Estimates, from a fitted model

For each compound: ML-estimated θ_D [K]; ML-estimated bulk modulus B [GPa]; ML-estimated thermal conductivity k [W/(m K)]
ZrGeH | 460 120 16.9
CsNi2P2 | 250 45 14.9
Y7Zn2Te2 (Imm2, No. 44) | 270 58 1.93
Ce2Ni3Sb5 | 260 90 8.4
Au0.2Pd0.8Te2 | 200 63 13.0
Ni3Cr2C6 | 580 200 13.5
Ba2Sb3I13 | 110 14 0.336
Y2Ni7B3 | 470 170 25.9
HfSnSe | 300 110 16.0
PdAsMoO | 260 150 6.7
Ti5Ge2Al | 470 130 7.4
Ga4LaIrGe2 | 290 100 11.4
NiAlMnCr | 460 140 6.8
ErGePd2 | 240 130 9.0
BiCl0.12Br2.88 | 120 14 0.369
AlRu2C (P63/mmc) | 460 240 33.9
NdSn2Ru3 | 300 150 7.9
Li2HgI4 | 110 14 0.62
Pr0.98Sb0.81Te0.968Se0.242 | 220 63 7.9
Na2PbSe4Ti | 180 32 0.57
Pd4As10.29Si1.71 | 290 110 9.5
ErPtPb | 210 110 11.5
Dy4SCo | 220 66 1.15
Pd0.73Nb0.27 (Fm-3m, No. 225) | 350 210 42.1
TaSe1.45Te0.55 | 170 48 5.3
ZnNi3 | 410 160 63
NaAl9Co3Pd3 | 430 130 17.2
FeAg2P | 240 100 9.6
K11In6Sb9 | 160 20 1.22
Ru0.84Au0.16 | 430 280 61
NbBiSe2 | 170 61 5.1
Lu4Zr3O12 (P-1) | 470 170 2.72